Task: estimate the ML-r²SCAN result for the Hf<sub>7</sub>O<sub>32</sub>SiZn<sub>16</sub>(22-1) surface in C2/m, monoclinic.
Answer: surface energy per unit area 1.10 J/m²

Task: estimate the ML-r²SCAN+rVV10 result for the Ca<sub>3</sub>O<sub>5</sub>Se<sub>2</sub>Sn<sub>2</sub>(001) surface in I4/mmm, tetragonal.
Answer: surface energy per unit area 0.29 J/m²